Values estimated by a neural network for real and hypothetical materials (not first-principles results)

kesterite SnZnCuAgSe₄, Ba dopant on an Ag site by ML-hybrid DFT (HSE06) (remark: further charges may be stable) -> transition level ε(+1/0) measured from the VBM 0.72 eV
GaIn₂N₃ (gallium indium nitride) in Cc, In self-interstitial by ML-r2SCAN with HSE06 band edges (remark: further charges may be stable) -> transition level ε(+1/0) measured from the VBM 1.11 eV
Ti₉SnO₂₀ (titanium tin oxide) in C2/m, B dopant on a Sn site by ML-r2SCAN with HSE06 band edges (remark: further charges may be stable) -> transition level ε(+1/0) measured from the VBM 0.83 eV
Ca₃P₃N₇ in P2/c, vacant N site by ML-r2SCAN with HSE06 band edges (remark: further charges may be stable) -> transition level ε(+1/0) measured from the VBM 2.75 eV
Li₂Mg₂S₃O₁₂ in Pbcn, Al dopant on a Mg site by ML-r2SCAN with HSE06 band edges (remark: further charges may be stable) -> transition level ε(+1/0) measured from the VBM 5.45 eV
Cu₃PSe₄ (copper selenophosphate) in I4̄2m, Cr dopant on a Cu site by ML-r2SCAN with HSE06 band edges (remark: further charges may be stable) -> transition level ε(+1/0) measured from the VBM 0.56 eV
Ag₂CdTiTe₄ (silver cadmium titanium telluride) in I4̄2m, Ti antisite on the Ag site by ML-r2SCAN with HSE06 band edges (remark: further charges may be stable) -> transition level ε(+1/0) measured from the VBM 0.88 eV
Ga2TeS in P3m1, Cl on S's site by ML-r2SCAN with HSE06 band edges (remark: further charges may be stable) -> transition level ε(+1/0) measured from the VBM 0.87 eV
InAlO2 in Pna21, O on Al's site by ML-r2SCAN with HSE06 band edges (remark: further charges may be stable) -> transition level ε(+1/0) measured from the VBM 0.53 eV
HfLaO₃F in Cc, O self-interstitial by ML-r2SCAN with HSE06 band edges (remark: further charges may be stable) -> transition level ε(+1/0) measured from the VBM 0.91 eV
C₉H₅N₃ in P2₁/c, Bi dopant on a N site by ML-r2SCAN+rVV10 with HSE06 band edges (remark: further charges may be stable) -> transition level ε(+1/0) measured from the VBM 0.65 eV
WO₂Cl₂ (tungsten dioxydichloride) in Pmc2₁, Se dopant on a Cl site by ML-DD-RSH-CAM (remark: further charges may be stable) -> transition level ε(+1/0) measured from the VBM 3.07 eV
Na2S in Fm-3m, interstitial Na by ML-hybrid DFT (HSE06) (remark: further charges may be stable) -> transition level ε(+1/0) measured from the VBM 3.45 eV
Li₃Ce₂AgS₆ (lithium cerium silver sulfide) in C2/m, S antisite on the Li site by ML-hybrid DFT (HSE06) (remark: further charges may be stable) -> transition level ε(+1/0) measured from the VBM 0.79 eV
MgPdTi2O6 in Cmmm, Pd on Mg's site by ML-hybrid DFT (HSE06) (remark: further charges may be stable) -> transition level ε(+1/0) measured from the VBM 0.86 eV
RbGdZnS₃ (rubidium gadolinium zinc sulfide) in Cmcm, Br dopant on a S site by ML-r2SCAN+rVV10 with HSE06 band edges (remark: further charges may be stable) -> transition level ε(+1/0) measured from the VBM 3.19 eV
Zn3Mo2O9 in P21/m, interstitial H by ML-DD-RSH-CAM (remark: further charges may be stable) -> transition level ε(+1/0) measured from the VBM 4.52 eV
MgZn₃O₄ (magnesium zinc oxide) in Cm, Al dopant on a Zn site by ML-hybrid DFT (HSE06) (remark: further charges may be stable) -> transition level ε(+1/0) measured from the VBM 3.06 eV
HfSe₃ (hafnium triselenide) in P2₁/m, As dopant on a Se site by ML-r2SCAN+rVV10 with HSE06 band edges (remark: further charges may be stable) -> transition level ε(+1/0) measured from the VBM 0.10 eV
SiSe₂ (silicon(IV) selenide) in Ibam, Sb dopant on a Se site by ML-hybrid DFT (HSE06) (remark: further charges may be stable) -> transition level ε(+1/0) measured from the VBM 0.71 eV
C12H8N2O4S in C2/c, O vacancy by ML-DD-RSH-CAM (remark: further charges may be stable) -> transition level ε(+1/0) measured from the VBM 0.69 eV
CdS (cadmium(II) sulfide) in P6₃mc, Fe dopant on a Cd site by ML-DD-RSH-CAM (remark: further charges may be stable) -> transition level ε(+1/0) measured from the VBM 1.37 eV
Sr2InRuO6 in Cm, Cl on O's site by ML-DD-RSH-CAM (remark: further charges may be stable) -> transition level ε(+1/0) measured from the VBM 2.33 eV
CaSi₃Pt₂O₁₁ in Pc, vacant O site by ML-DD-RSH-CAM (remark: further charges may be stable) -> transition level ε(+1/0) measured from the VBM 1.87 eV